Output of a DFT surrogate for known or invented materials:

crystal, functional, remark, effective work function of the metal on the dielectric [eV]
Mg3Sn on amorphous Al2O3, ML-DFT (r2SCAN), a learned potential made the glass; this method failed a lab check, 3.35
Pd3Ni on amorphous HfSiO4, ML-DFT (r2SCAN), a learned potential made the glass; this method failed a lab check, 5.01
crystalline Pt on amorphous SiO2, ML-DFT (r2SCAN), a learned potential made the glass; this method failed a lab check, 5.38
Ta3Ca on amorphous Al2O3 with 7 O/nm² between them, ML-DFT (r2SCAN), a learned potential made the glass; this method failed a lab check, 3.24